README: all listed values are machine-learned estimates of what the stated method would give and should not be cited as calculations or measurements. Some random noise has been added.

Q: What is the ML-estimated HSE06 hybrid DFT association energy (> 0 is attractive) for neutral pair from neutral constituents for interstitial palladium neighboring a chromium-on-aluminum substitution in AlAs (aluminium arsenide)? A: 0.7 eV.
When an O–Ni defect pair (O_Si–Ni_i) in diamond cubic Si (Fd-3m) is treated with ML-estimated HSE06 hybrid DFT, the pair binding energy (energy released on pairing) for neutral defects is about 1.66 eV.
Result for Be on a host lattice site at the interface that SiGe (100) forms with Ag (remark: an idealized interface), ML-estimated r2SCAN meta-GGA level, best-site segregation energy: -0.5 eV.
When a substitutional phosphorus impurity at the oxygen site neighboring silver at an interstitial site in m-HfO2 is treated with ML-estimated HSE06 hybrid DFT, the E_bind (neutral defects, > 0 is attractive) is 3.4 eV.
Question: For a silver interstitial defect complexed with a manganese interstitial defect in cubic zinc telluride (F-43m, No. 216), what is the E<sub>bind</sub> for neutral pair from neutral constituents (energy released on pairing) in ML-estimated HSE06 hybrid DFT? Answer: 1.0 eV.
ML-estimated HSE06 hybrid DFT sequential binding energy (energy with which the preformed neutral cluster holds one further neutral interstitial) for one Na atom in an interstitial position trapped by a complex of one vacancy and four P on adjoining lattice sites in silicon-I: about 2.7 eV.
Entry for the Si_{As}-Cl_{i} associate in cubic gallium monoarsenide: ML-estimated HSE06 hybrid DFT binding energy Eb (neutral defects, energy released on pairing) = 1.0 eV.
Note that the ML-estimated r2SCAN meta-GGA work of separation (relaxed, with the impurity staying on whichever surface gives the lower energy) for Pb (001) on Pd2Si (10-11) with N at 1 monolayer coverage where the two meet (remark: not checked against measurements) is about 1.3 J/m².
Within the ML-estimated r2SCAN meta-GGA approximation, the segregation energy (negative when the best interface site is more stable than a site inside the semiconductor) for the Sb_Si substitutional defect at the plane of contact between Ir2Si and Si (110) (remark: an idealized interface) takes the value about -1.0 eV.
Within the ML-estimated r2SCAN meta-GGA approximation, the relaxed interfacial work of separation for Ru (0001) bonded to RuO2 (110) with Cr at a dose of 1.0e15 cm^-2 in between (remark: not checked against measurements) takes the value about 3.18 J/m².
For the interfacial work of separation for K (110) on N-terminated Ta2N (0001) with Mg impurities at 1.7e14 cm⁻² where the two meet (remark: this method has passed no lab check, and failed one on pairs that react), the ML-estimated r2SCAN+rVV10 value is 1.03 J/m².
The value we adopt for the ML-estimated r2SCAN meta-GGA interfacial segregation energy of one Hf atom in an interstitial position at the interface of Si (111) with an overlayer of Os (remark: an idealized interface) is -2.97 eV.
Evaluating the interstitial-to-cluster binding energy for interstitial B attached to the dopant-decorated vacancy Se3V in silicon (remark: all defects neutral) with ML-estimated HSE06 hybrid DFT gives about 1.19 eV.
[ML-estimated HSE06 hybrid DFT] The binding energy for neutral pair from neutral constituents (positive = bound) for Nb on Ge's site next to interstitial Mn in diamond-cubic Ge (Fd-3m) is 1.6 eV.
With the ML-estimated r2SCAN meta-GGA functional, the work of separation (relaxed, with the impurity staying on whichever surface gives the lower energy) for TiN (110) covered first with 3.4 atoms of Cl per square nanometre and then with Nb (110) (remark: not checked against measurements) works out to 1.6 J/m².
Our ML-estimated HSE06 hybrid DFT estimate of the binding energy E_b (> 0 is attractive) for neutral defects for the Br_Ge-Hf_i associate in α-germanium is 2.2 eV.
The ML-estimated r2SCAN meta-GGA data give the best-site segregation energy for an extra Ag atom between lattice sites at the plane of contact between RhTe2 and Ge (110) (remark: an idealized interface) as -1.7 eV.
If you need the Eb (energy cost of separating the pair) for neutral defects for the N–Hf complex (N_Si–Hfᵢ) in zinc-blende SiGe (ordered alloy), ML-estimated HSE06 hybrid DFT gives 2.7 eV.
